Output of a DFT surrogate for possibly hypothetical materials (not calculations):

According to ML-r²SCAN+rVV10, monoclinic K2NaBAs2 (space group C2/m) has an effective mass of holes of 1.39 m0.